Estimates, from a fitted model

ML-estimated volume per atom V₀ [Å³]
Eu2Ag2US5, 23
AmNaCO5 (space group P63/mmc), 12.8
Na₃UCu₄Se₆, 21
Th₂H₁₀WS₄N₂ (space group P2₁2₁2₁), 13.4
Na4Th3BeAs6, 24
Ca11N10Th2, 17.7
Sr₂ScPaO₆, 14.6
U₂PtP₃ (space group Pnma), 19.0
BrF5K2O2U, 18.6
UIr₂O₂, 13.8
Th2Ru6Sn5, 19.3
Th₂ScSe, 27
CuThAs₀.₁P₁.₉Se₆, 25
PuH₂SeO₆, 12.8
U₂H₁₀C₃Cl₄O₅, 13.3
Pu2Pt, 24
BaUH5NF5, 11.6
Mg₆U₃Ge₃Se₄S₅, 21
USb₂Cu₂Se₁₀, 25
Th2CoCu2Te2S11, 23
Ba₂Cs₂US₄O₂ (space group P1̄), 29
LiUCrH₃O₈, 12.2
GdThCu, 26
ZrUO (space group P4/nmm), 17.2
Np₃Mg, 24